Surrogate-model predictions

surrogate HSE06 run on CaF2 (Fm-3m), Cd at a Ca site paired with a Cd_Ca substitution finished: binding energy evaluated at the conduction band's bottom = -0.93 eV
surrogate HSE06 run on bixbyite Y2O3, Ti substituting for Y paired with Si occupying one Y site at nearest-neighbour distance finished: defect-pair binding energy for Si_Y(-2) + Ti_Y(-1) → Si_Y–Ti_Y(-3) = 0.29 eV
estimated HSE06 run on β-Ga2O3, As_O-As_O pair (remark: shallow levels aren't counted) finished: transition level above valence band (+7/+6) = 0.23 eV
ML-HSE06 run on HfZrO4 (Pc), nearest-neighbor pair of a Ti_Zr substitution and a N atom occupying an O site, an ordered alloy (remark: shallow levels aren't counted) finished: +3/+1 level, VBM-referenced = 1.98 eV
estimated HSE06 run on quartz-type GeO2, Al_int in charge state -1 finished: migration enthalpy = 1.93 eV
ML-HSE06 run on bixbyite In2O3, N_O substitutional defect immediately neighbouring one Na atom in an interstitial position finished: binding energy (positive if they attract) (N_O(+3) + Na_i(+1) → N_O–Na_i(+4)) = -1 eV
ML-HSE06 run on silicon, nearest-neighbor pair of Pd in place of one Si atom and a Pd atom occupying a Si site finished: binding energy (Fermi level at mid-gap) = 1.27 eV
surrogate HSE06 run on beta-Si3N4 (P63/m), single Nb atom replacing Si and interstitial Fe on neighbouring sites (remark: shallow levels aren't counted) finished: ε(+1/0) − E_V = 3.05 eV
estimated HSE06 run on zinc-blende GaP, nearest-neighbor pair of Sr at a Ga site and Si substituting for Ga (remark: shallow levels aren't counted) finished: +1/0 level relative to the VBM = 0.03 eV
ML-HSE06 run on α-Al2O3, Ca substituting for Al immediately neighbouring a single Li atom replacing Al finished: binding energy (attraction positive) for Ca_Al(0) + Li_Al(0) → Ca_Al–Li_Al(0) = 1.48 eV
ML-predicted HSE06 run on zinc-blende SiGe, Ga_Ge-Cr_i complex, an ordered alloy (remark: shallow levels aren't counted) finished: transition level above valence band (+1/0) = 0.48 eV
ML-HSE06 run on La2O3 (P-3m1), migration of interstitial S, hexagonal, charge 0 finished: migration barrier = 0.96 eV
surrogate HSE06 run on 4H-SiC, oxygen at a carbon site next to platinum replacing a carbon atom (remark: shallow levels aren't counted) finished: energy of the -1/-2 transition above the valence band top = 3.1 eV
estimated r2SCAN run on HfO2 (P21/c), interstitial N diffusion, monoclinic, charge -1 finished: migration barrier = 1.99 eV
surrogate r2SCAN run on wurtzite ZnO, +3 state of N_i finished: migration barrier = 1.38 eV
ML-predicted HSE06 run on Si2N2O (Cmc21), F atom at an interstitial site paired with a Ni_i interstitial (remark: shallow levels aren't counted) finished: transition level above valence band (-1/-3) = 6.27 eV
ML-estimated r2SCAN run on ZnTe, interstitial Cr, q = +2, zinc-blende finished: migration barrier = 0.77 eV
surrogate r2SCAN run on SnO (P4/nmm), S migration by the vacancy mechanism, tetragonal, on O's site, paired with a vacancy of O, charge +2 finished: migration barrier = 1.38 eV
estimated r2SCAN run on TiC, C-site La with an adjacent C vacancy, rock-salt finished: long-range migration barrier = 5.3 eV
surrogate HSE06 run on rutile TiO2 (P42/mnm), Al_Ti-Cu_Ti pair (remark: shallow levels aren't counted) finished: -2/-3 level below the conduction band minimum = 2.05 eV
estimated HSE06 run on zinc-blende InP, Mg replacing an In atom paired with a Ni_i interstitial finished: pair binding energy (Mg_In(-1) + Ni_i(+1) → Mg_In–Ni_i(0)) = 0.56 eV
surrogate HSE06 run on wurtzite GaN (P63mc), P substituting for Ga paired with Fe occupying one Ga site at nearest-neighbour distance (remark: shallow levels aren't counted) finished: E(+2/+1) − E_VBM = 1.64 eV
ML-estimated r2SCAN run on fcc Al, Hf on Al moving with a neighbouring V_Al finished: energy barrier for diffusion (excluding formation) = 1.64 eV
surrogate HSE06 run on BeO, P on interstitial sites, q = -1, wurtzite finished: migration barrier = 1.57 eV